Values estimated by a neural network for known or invented materials (not simulated directly)

Formula & Symmetry & System & Functional & Remark & Result \\
\hline
ZnGeAs2 & I-42d & (001) surface, from the bulk band edges & ML-DFT-HSE06 & - & ionization potential 5.28 eV \\
BaErMn$_2$O$_5$ & P4/nmm, No. 129 & - & ML-DFT-HSE06 & 4f levels left out & estimated band gap 0.37 eV \\
CdInSbTe & R3m, No. 160 & evaluated at temperature T = 300 K & ML-r2SCAN+rVV10 & - & isotopically pure lattice thermal conductivity 5.7 W/(m K) \\
4H-SiC with a Ge$_{0.6}$In$_{0.4}$O$_{1.8}$ overlayer & - & - & ML-r2SCAN with hybrid band edges & a learned potential made the glass; this method failed a lab check & electron barrier -1.39 eV \\